Surrogate-model predictions

| Formula | System | Functional | Remark | Thermodynamic charge transition level (-5/-6) from the valence band [eV] |
|---|---|---|---|---|
| polar orthorhombic HfO2 | Ta_Hf-Ti_Hf complex | estimated HSE06 | shallow levels aren't counted | 5.84 |